Surrogate-model predictions

## P-3m1 PtTe2(0001) on Cmcm CaTi2O4(010)
surrogate r2SCAN+rVV10 results
ideal work of separation: 1.16 J m-2

## P6222 NbGe2(0001) on Pm-3n Nb3Au(111)
surrogate r2SCAN+rVV10 results
ideal work of separation: 3.74 J m-2

## YB4(001)/ZrSi2(001)
surrogate r2SCAN+rVV10 results
ideal work of separation: 2.24 J m-2

## Pd(111)/Li3P(10-10)
surrogate r2SCAN+rVV10 results
remark: this method failed a lab check: work of separation
ideal work of separation: 1.92 J m-2

## Pm-3m TmTl(100) on F-43m ZnTe(100)
surrogate r2SCAN+rVV10 results
remark: this method failed a lab check: work of separation
ideal work of separation: 2.01 J m-2

## P6/mmm YB2(10-11) on P6/mmm YCu5(0001)
surrogate r2SCAN+rVV10 results
ideal work of separation: 2.7 J m-2

## Ta2B(101)/LaCuO3(01-12)
surrogate r2SCAN+rVV10 results
ideal work of separation: 6.76 J m-2

## ZrS(001)/Sb2Te3(0001)
surrogate r2SCAN+rVV10 results
remark: this method failed a lab check: work of separation
ideal work of separation: 0.53 J m-2

## hexagonal Co(10-10)/GaS(0001)
surrogate r2SCAN+rVV10 results
remark: this method failed a lab check: work of separation
ideal work of separation: 0.68 J m-2

## Mn2Au(001)/ZrRh3(110)
surrogate r2SCAN+rVV10 results
ideal work of separation: 4.26 J m-2

## Ta(100)/CuS(0001)
surrogate r2SCAN+rVV10 results
ideal work of separation: 4.66 J m-2

## Zn(0001)–Sc-terminated aluminium diboride-type ScB2(11−21) interface
surrogate r2SCAN+rVV10 results
remark: this method has passed no lab check, and failed one on pairs that react
ideal work of separation: 1.88 J m-2